Estimates from a network trained on simulations for real and hypothetical materials.

Crystal  Symmetry  Theory  Optical absorption coefficient for vertical transitions at a wavelength of 589 nm [per μm]
Na3SbO4  P2/c  ML-r²SCAN shifted to the HSE06 gap  0.0